Approximate values from a learned model (not calculations)

Zn2AlO2N [Cmc21, orthorhombic], hafnium substitutional on aluminum (Hf_{Al})
functional: ML-r2SCAN, against HSE06's band edges
defect's deepest level, from the nearer band edge: 0.324 eV

In2SiAgIrSeS3 [Pm, monoclinic], hydrogen interstitial (H_{i})
functional: ML-r2SCAN, against HSE06's band edges
defect's deepest level, from the nearer band edge: 0.376 eV

AlTaSe4 [C2, monoclinic], palladium interstitial (Pd_{i})
functional: ML-r2SCAN, against HSE06's band edges
defect's deepest level, from the nearer band edge: 0.342 eV

MgO [Fm-3m], interstitial Au
functional: ML-r2SCAN, against HSE06's band edges
defect's deepest level, from the nearer band edge: 1.60 eV

Pt2SnO6 [Fddd, orthorhombic], missing oxygen atom (v_{O})
functional: ML-r2SCAN, against HSE06's band edges
defect's deepest level, from the nearer band edge: 1.14 eV

Mg3CaS4 [P-43m, cubic], silicon substitutional on sulfur (Si_{S})
functional: ML-r2SCAN, against HSE06's band edges
defect's deepest level, from the nearer band edge: 1.90 eV

HfO2 [P21/c], interstitial Mn
functional: ML-r2SCAN, against HSE06's band edges
defect's deepest level, from the nearer band edge: 2.60 eV

PbSnP4N8 [Cm], Si on P's site
functional: ML-r2SCAN+rVV10, against HSE06's band edges
defect's deepest level, from the nearer band edge: 0.68 eV

HfZr3O8 [I-42m], interstitial C
functional: ML-r2SCAN, against HSE06's band edges
defect's deepest level, from the nearer band edge: 2.58 eV

WSe2 [P63/mmc], Ga on Se's site
functional: ML-r2SCAN+rVV10, against HSE06's band edges
defect's deepest level, from the nearer band edge: 0.398 eV

Y2SiO5 [C2/c, monoclinic], hydrogen interstitial (H_{i})
functional: ML-r2SCAN, against HSE06's band edges
defect's deepest level, from the nearer band edge: 2.32 eV

CsLaZnTe3 [Cmcm], Cu on Zn's site
functional: ML-r2SCAN, against HSE06's band edges
defect's deepest level, from the nearer band edge: 0.75 eV

K2PdS2 [Immm, orthorhombic], missing sulfur atom (v_{S})
functional: ML-r2SCAN+rVV10, against HSE06's band edges
defect's deepest level, from the nearer band edge: 0.73 eV

MnTe2 [Pnnm], interstitial H
functional: ML-r2SCAN, against HSE06's band edges
defect's deepest level, from the nearer band edge: 0.304 eV

Be2Al3PN6 [P31m], interstitial Co
functional: ML-r2SCAN, against HSE06's band edges
defect's deepest level, from the nearer band edge: 2.60 eV

Y2AgAuO4 [P-6m2, hexagonal], nitrogen substitutional on oxygen (N_{O})
functional: ML-r2SCAN, against HSE06's band edges
defect's deepest level, from the nearer band edge: 1.00 eV

La2MgO2S2 [P-4m2, tetragonal], germanium substitutional on sulfur (Ge_{S})
functional: ML-r2SCAN, against HSE06's band edges
defect's deepest level, from the nearer band edge: 1.86 eV

PbBr2 [Pca21, orthorhombic], selenium substitutional on bromine (Se_{Br})
functional: ML-r2SCAN, against HSE06's band edges
defect's deepest level, from the nearer band edge: 1.16 eV

Bi7Ta3O18 [P1], interstitial Co
functional: ML-r2SCAN, against HSE06's band edges
defect's deepest level, from the nearer band edge: 1.68 eV

Mg2ZnSeS2 [Cmc21, orthorhombic], lithium substitutional on magnesium (Li_{Mg})
functional: ML-r2SCAN+rVV10, against HSE06's band edges
defect's deepest level, from the nearer band edge: 0.95 eV

CuZn2AlSe4 [I-42m], interstitial H
functional: ML-r2SCAN, against HSE06's band edges
defect's deepest level, from the nearer band edge: 1.07 eV

SrHf2O5 [P21/c, monoclinic], vanadium substitutional on hafnium
functional: ML-r2SCAN+rVV10, against HSE06's band edges
defect's deepest level, from the nearer band edge: 2.58 eV

CuHgTeBr [Pmma, orthorhombic], calcium interstitial (Ca_{i})
functional: ML-r2SCAN, against HSE06's band edges
defect's deepest level, from the nearer band edge: 0.72 eV

BeSiAsP [Cc, monoclinic], zinc substitutional on silicon (Zn_{Si})
functional: ML-r2SCAN, against HSE06's band edges
defect's deepest level, from the nearer band edge: 0.405 eV

TeSe2 [P41212, tetragonal], phosphorus substitutional on tellurium (P_{Te})
functional: ML-r2SCAN, against HSE06's band edges
defect's deepest level, from the nearer band edge: 0.471 eV

In2TeS4 [I4/m], Sb on Te's site
functional: ML-r2SCAN+rVV10, against HSE06's band edges
defect's deepest level, from the nearer band edge: 1.06 eV

La2SiO4Te [Pbcm, orthorhombic], strontium substitutional on lanthanum (Sr_{La})
functional: ML-r2SCAN, against HSE06's band edges
defect's deepest level, from the nearer band edge: 0.427 eV

MgCO3 [R-3c, rhombohedral], germanium interstitial (Ge_{i})
functional: ML-r2SCAN, against HSE06's band edges
defect's deepest level, from the nearer band edge: 3.35 eV

CuGaSi2N4 [I-4, tetragonal], rhodium substitutional on silicon (Rh_{Si})
functional: ML-r2SCAN, against HSE06's band edges
defect's deepest level, from the nearer band edge: 1.59 eV

NaSb3O8 [C2/c], Na vacancy
functional: ML-r2SCAN, against HSE06's band edges
defect's deepest level, from the nearer band edge: 1.12 eV

CaTaCuN3 [Cc, monoclinic], oxygen interstitial (O_{i})
functional: ML-r2SCAN, against HSE06's band edges
defect's deepest level, from the nearer band edge: 0.79 eV

InGa3O6 [P-1, triclinic], fluorine interstitial (F_{i})
functional: ML-r2SCAN, against HSE06's band edges
defect's deepest level, from the nearer band edge: 1.67 eV